Approximate values from a learned model for known or invented materials (not first-principles results).

triclinic Gd₄TiCN₄O₄ (P1), absolute temperature 300 K; ML-r2SCAN; lattice thermal conductivity: 3.18 W/(m K)
orthorhombic gadolinium orthogallate (Pnma), absolute temperature 300 K; ML-r2SCAN; lattice thermal conductivity: 6.8 W/(m K)
monoclinic Li₂PbSe₂ (C2/c), absolute temperature 300 K; ML-r2SCAN; lattice thermal conductivity: 1.15 W/(m K)
monoclinic SrLa₂HfO₆ (P2₁/c), absolute temperature 300 K; ML-r2SCAN; lattice thermal conductivity: 1.92 W/(m K)
triclinic CdVSe₂ (P1̄), absolute temperature 300 K; ML-r²SCAN+rVV10; lattice thermal conductivity: 1.19 W/(m K)
monoclinic BaGdCuSe₃ (Pm), absolute temperature 300 K; ML-r²SCAN+rVV10; lattice thermal conductivity: 1.80 W/(m K)
orthorhombic Ni₂(YO₃)H (Pnma), absolute temperature 300 K; ML-r2SCAN; lattice thermal conductivity: 8.9 W/(m K)
triclinic SbFe(SeO₄)₂ (P1̄), absolute temperature 300 K; ML-r²SCAN+U; lattice thermal conductivity: 2.76 W/(m K)